{"compound": "P2Te3", "space_group": "No. 14", "system": "C substituting for P, growth conditions giving the lowest defect formation energy", "method": "ML-r2SCAN+rVV10 with HSE06 band edges", "remark": "further charges may be stable", "defect formation enthalpy with the Fermi energy at midgap [eV]": 2.38}
{"compound": "beta-ammonium carbamate (NH4CH2O2N)", "system": "Si substituting for N, growth conditions giving the lowest defect formation energy", "method": "ML-r2SCAN+rVV10 with HSE06 band edges", "remark": "further charges may be stable", "defect formation enthalpy with the Fermi energy at midgap [eV]": 5.24}
{"compound": "InCdLiSe3", "space_group": "No. 2", "system": "Cd on the Li site, growth conditions giving the lowest defect formation energy", "method": "ML-r2SCAN+rVV10 with HSE06 band edges", "remark": "further charges may be stable", "defect formation enthalpy with the Fermi energy at midgap [eV]": -0.34}
{"compound": "Y6K2P2S11", "space_group": "No. 2", "system": "K vacancy, growth conditions giving the lowest defect formation energy", "method": "ML-r2SCAN+rVV10 with HSE06 band edges", "remark": "further charges may be stable", "defect formation enthalpy with the Fermi energy at midgap [eV]": 0.27}
{"compound": "SnSeS", "space_group": "No. 156", "system": "F substituting for S, growth conditions giving the lowest defect formation energy", "method": "ML-r2SCAN+rVV10 with HSE06 band edges", "remark": "further charges may be stable", "defect formation enthalpy with the Fermi energy at midgap [eV]": 0.30}
{"compound": "SnBeAg2S4", "space_group": "No. 121", "system": "Sn on the Ag site, growth conditions giving the lowest defect formation energy", "method": "ML-r2SCAN+rVV10 with HSE06 band edges", "remark": "further charges may be stable", "defect formation enthalpy with the Fermi energy at midgap [eV]": 1.67}
{"compound": "Y2TeSe2", "space_group": "No. 166", "system": "H in an interstitial position, growth conditions giving the lowest defect formation energy", "method": "ML-r2SCAN+rVV10 with HSE06 band edges", "remark": "further charges may be stable", "defect formation enthalpy with the Fermi energy at midgap [eV]": 1.61}
{"compound": "Mg3TeP4", "space_group": "No. 215", "system": "Mg vacancy, growth conditions giving the lowest defect formation energy", "method": "ML-r2SCAN with HSE06 band edges", "remark": "further charges may be stable", "defect formation enthalpy with the Fermi energy at midgap [eV]": 2.49}
{"compound": "aluminium nitride (AlN)", "space_group": "No. 216", "system": "H in an interstitial position, growth conditions giving the lowest defect formation energy", "method": "ML-r2SCAN with HSE06 band edges", "remark": "further charges may be stable", "defect formation enthalpy with the Fermi energy at midgap [eV]": 1.90}
{"compound": "Ga9Al7AsP15", "space_group": "No. 87", "system": "Si substituting for P, growth conditions giving the lowest defect formation energy", "method": "ML-r2SCAN with HSE06 band edges", "remark": "further charges may be stable", "defect formation enthalpy with the Fermi energy at midgap [eV]": 0.85}
{"compound": "chalcopyrite magnesium germanium diarsenide", "system": "H in an interstitial position, growth conditions giving the lowest defect formation energy", "method": "ML-r2SCAN with HSE06 band edges", "remark": "further charges may be stable", "defect formation enthalpy with the Fermi energy at midgap [eV]": 1.67}
{"compound": "CaSr2B2N4", "space_group": "No. 166", "system": "Ho substituting for Sr, growth conditions giving the lowest defect formation energy", "method": "ML-r2SCAN with HSE06 band edges", "remark": "further charges may be stable", "defect formation enthalpy with the Fermi energy at midgap [eV]": 0.13}
{"compound": "HgCu2SiSe2S2", "space_group": "No. 42", "system": "Na substituting for Hg, growth conditions giving the lowest defect formation energy", "method": "ML-r2SCAN with HSE06 band edges", "remark": "further charges may be stable", "defect formation enthalpy with the Fermi energy at midgap [eV]": 0.35}
{"compound": "copper zinc tin selenide (Cu2ZnSnSe4)", "space_group": "No. 82", "system": "Mg substituting for Cu, growth conditions giving the lowest defect formation energy", "method": "ML-r2SCAN with HSE06 band edges", "remark": "further charges may be stable", "defect formation enthalpy with the Fermi energy at midgap [eV]": 0.34}
{"compound": "ZnSe", "space_group": "P63mc", "system": "Au on Zn's site", "method": "an ML model of the study of a defect (r2SCAN, against HSE06's band edges, with one trapped carrier's self-interaction removed)", "remark": "further charges may be stable", "defect formation energy for a midgap Fermi level, minimized over the allowed atomic chemical potentials [eV]": 0.79}
{"compound": "Mg2SbN3", "space_group": "No. 55", "system": "Sb self-interstitial, growth conditions giving the lowest defect formation energy", "method": "ML-r2SCAN+rVV10 with HSE06 band edges", "remark": "further charges may be stable", "defect formation enthalpy with the Fermi energy at midgap [eV]": 5.71}
{"compound": "Zn4SeS3", "space_group": "No. 215", "system": "Ni substituting for Zn, growth conditions giving the lowest defect formation energy", "method": "ML-r2SCAN with HSE06 band edges", "remark": "further charges may be stable", "defect formation enthalpy with the Fermi energy at midgap [eV]": 0.45}
{"compound": "germanium disulphide (GeS2)", "space_group": "No. 142", "system": "Al substituting for Ge, growth conditions giving the lowest defect formation energy", "method": "ML-r2SCAN+rVV10 with HSE06 band edges", "remark": "further charges may be stable", "defect formation enthalpy with the Fermi energy at midgap [eV]": 0.35}
{"compound": "SnCaBa", "space_group": "No. 62", "system": "Ca vacancy, growth conditions giving the lowest defect formation energy", "method": "ML-r2SCAN with HSE06 band edges", "remark": "further charges may be stable", "defect formation enthalpy with the Fermi energy at midgap [eV]": 1.37}
{"compound": "CuRb3Si4", "space_group": "No. 59", "system": "Ni substituting for Cu", "method": "an ML model of the study of a defect (r2SCAN, against HSE06's band edges)", "remark": "further charges may be stable", "defect formation energy for a midgap Fermi level, minimized over the allowed atomic chemical potentials [eV]": 1.08}
{"compound": "BaSrPdO3", "space_group": "Imm2", "system": "interstitial O, in the growth that favours it most", "method": "ML-r2SCAN with HSE06 band edges", "remark": "further charges may be stable", "defect formation enthalpy with the Fermi energy at midgap [eV]": 1.41}
{"compound": "AlMg2AgS4", "space_group": "No. 121", "system": "Be substituting for Al, growth conditions giving the lowest defect formation energy", "method": "ML-r2SCAN+rVV10 with HSE06 band edges", "remark": "further charges may be stable", "defect formation enthalpy with the Fermi energy at midgap [eV]": 0.46}
{"compound": "α-dibismuth trimolybdenum dodecaoxide", "system": "vanadium substituting for Mo", "method": "an ML model of the study of a defect (r2SCAN, against HSE06's band edges, with one trapped carrier's self-interaction removed)", "remark": "further charges may be stable", "defect formation energy for a midgap Fermi level, minimized over the allowed atomic chemical potentials [eV]": 1.04}
{"compound": "CaZnSi2O6", "space_group": "C2/c", "system": "interstitial La, in the growth that favours it most", "method": "ML-r2SCAN with HSE06 band edges", "remark": "further charges may be stable", "defect formation enthalpy with the Fermi energy at midgap [eV]": 4.89}